# Approximate values from a learned model (not first-principles results)

crystal, space group, theory, cohesive energy with spin-orbit coupling [eV/atom]
RhPt5As, No. 123, ML-DFT (r2SCAN), 4.93
YZrO3, No. 12, ML-r2SCAN+rVV10, 7.31
Tl3NiAg, P-1, ML-DFT (r2SCAN), 2.34
LiYbSe2, No. 166, ML-r2SCAN+rVV10, 4.06
Y3TeBr7, No. 156, ML-r2SCAN+rVV10, 4.24
Y5Co2Sb, Pnma, ML-DFT (r2SCAN), 4.42
Ni4HgPt, Imm2, ML-DFT (r2SCAN), 3.93
La3Y10Pt2Au15, No. 118, ML-r2SCAN+rVV10, 5.08
Mg2IrNi, No. 123, ML-DFT (r2SCAN), 3.84
FrH2SeI, No. 23, ML-r2SCAN+rVV10, 2.54
Ba4SnIrO8, No. 2, ML-DFT (r2SCAN), 5.24
V3W3Al2, No. 25, ML-DFT (r2SCAN), 5.65
CsInSb, No. 12, ML-r2SCAN+rVV10, 2.54
Ta2PdO4S2, No. 12, ML-r2SCAN+rVV10, 6.28
Y4C2Ge, No. 12, ML-DFT (r2SCAN), 5.59
Ti3V3Pt2, Pmm2, ML-DFT (r2SCAN), 5.41
La3PtO7, No. 63, ML-DFT (r2SCAN), 6.09
SbSnSe, No. 166, ML-r2SCAN+rVV10, 3.10
Sr2PdGe3, No. 69, ML-DFT (r2SCAN), 3.90
CoAsP, No. 14, ML-DFT (r2SCAN), 4.04
Cs5K4BP4, No. 13, ML-r2SCAN+rVV10, 2.48
Sc4AsPSe2, No. 10, ML-DFT (r2SCAN), 5.20
Cd2GeTe4, I-42m, ML-r2SCAN+rVV10, 2.48
Pt2NiAs, No. 225, ML-DFT (r2SCAN), 4.46
LaY2Se3, No. 71, ML-r2SCAN+rVV10, 5.55
La2NiTa, No. 11, ML-DFT (r2SCAN), 4.95
Ca2Pd4Sn3, No. 64, ML-DFT (r2SCAN), 4.05
C6Mg7ClN2O, P-1, ML-r2SCAN+rVV10, 4.99
CaIrGaAl, No. 36, ML-DFT (r2SCAN), 4.44
Mg3Ni6Al5, Immm, ML-DFT (r2SCAN), 3.98
Ba2HgTe3, Pnma, ML-r2SCAN+rVV10, 3.48
CdIn2Br2Cl2, No. 12, ML-r2SCAN+rVV10, 2.61